# A fitted model's guesses for materials that may not exist

formula & space group & functional & lattice contribution to the permittivity ε$_{latt}$ \\
\hline
ScRbF$_4$ & No. 62 & ML-r²SCAN & 5.7 \\
Ni$_2$TiGeO$_6$ & No. 81 & ML-r2SCAN+U and HSE06 & 9.9 \\
Na3BeTe3Cl3O7 & P21/m & ML-r2SCAN and HSE06 & 5.4 \\
GaZn$_2$PN$_4$ & No. 82 & ML-r²SCAN & 4.9 \\
ZrNi$_2$O$_5$ & No. 2 & ML-r2SCAN+U and HSE06 & 10.0 \\
BaLi2GeSe2S2 & C2 & ML-r2SCAN and r2SCAN+rVV10 & 4.58 \\
Hf$_6$Dy$_6$SrO$_{22}$ & No. 227 & ML-r²SCAN & 29.0 \\
AgH$_3$AsO$_3$F & No. 14 & ML-r2SCAN and r2SCAN+rVV10 & 3.60 \\
Lu$_2$Cs$_3$H$_9$ & No. 167 & ML-r2SCAN and r2SCAN+rVV10 & 4.34 \\
MoAlO$_4$ & No. 15 & ML-PBEsol+U & 15.3 \\
Ti$_2$CoO$_5$ & No. 15 & ML-r2SCAN+U and HSE06 & 24.6 \\
LiKO & No. 62 & ML-r²SCAN & 6.4 \\
NaMo(SO$_4$)$_2$ & No. 12 & ML-r2SCAN+U and HSE06 & 4.20 \\
NiPtF6 & R-3 & ML-r²SCAN & 1.79 \\
CuZn2VS4 & I-42m & ML-r²SCAN & 2.80 \\
AlNdO$_3$ & No. 74 & ML-r²SCAN & 19.4 \\
HgNa$_2$Cl$_4$ & No. 82 & ML-r²SCAN & 4.8 \\
MoTaLaO$_6$ & No. 149 & ML-r²SCAN & 25.8 \\
FeNdTe$_3$ & No. 62 & ML-r2SCAN+U and HSE06 & 10.1 \\
Na$_3$YTi$_3$O$_9$ & No. 40 & ML-r2SCAN and HSE06 & 42.2 \\
K$_2$S$_2$ & No. 189 & ML-r2SCAN and r2SCAN+rVV10 & 2.08 \\
TiZr$_2$O$_6$ & No. 162 & ML-r²SCAN & 95 \\
Tm$_3$Dy$_2$Li$_5$F$_{20}$ & No. 88 & ML-r2SCAN and HSE06 & 5.5 \\
CaLa2Se4 & P1 & ML-r²SCAN & 12.5 \\
Ra$_2$IBrF$_2$ & No. 99 & ML-r2SCAN and r2SCAN+rVV10 & 5.1 \\
ZrNi$_2$F$_8$ & No. 23 & ML-r2SCAN and HSE06 & 4.48 \\
Th$_2$SeO$_3$ & No. 8 & ML-r2SCAN and r2SCAN+rVV10 & 17.0 \\
GaMg$_2$PN$_4$ & No. 82 & ML-r²SCAN & 4.46 \\
BeZnGe$_2$As$_4$ & No. 82 & ML-r²SCAN & 1.32 \\
Sb$_2$O$_9$S$_2$ & No. 92 & ML-r²SCAN & 15.3 \\
TaZrScO$_6$ & No. 102 & ML-r²SCAN & 29.9 \\
InPaSr$_3$C$_3$O$_{10}$ & No. 14 & ML-r²SCAN & 12.5 \\